# Estimates from a network trained on simulations

We ran ML-r2SCAN+rVV10 with HSE06 band edges on the copper(111)/boron phosphide (110) interface and found that its φ$_{Bn}$ is 1.3 eV.
We ran ML-r2SCAN+U on Gd and K on each other's sites in KGdMo2O8 [Pbcn] (charge: 0) and found that its close anti-site pair energy is 1.9 eV.
We ran ML-r2SCAN with HSE06 band edges on Ni$_{5}$Ga$_{3}$ deposited on indium phosphide (001) (remark: this method failed a lab check) and found that its φ$_{Bn}$ is 0.4 eV.
When Mg$_{6}$CuGa (001) [I4/mmm] is calculated with ML-r2SCAN, the E$_{ads}$(O) from r2SCAN is -1.9 eV.
When amorphous La77Sc23 oxide is calculated with ML-r2SCAN+rVV10 (remark: a learned potential made the glass), the mass per unit volume is 5.8 g/cm3.
We ran ML-r2SCAN on Rb6MnCo2S6 [Ibam] and found that its estimated band gap is 1.2 eV.
We ran ML-r2SCAN on Ta$_{5}$NiB$_{5}$ [Amm2] and found that its elastic shear modulus is 213 GPa.
We ran ML-r2SCAN+rVV10 on ordered Rb₀.₂₅K₀.₅Li₀.₂₅Cl [Cmcm, orthorhombic] and found that its enthalpy of formation is -2.2 eV/atom.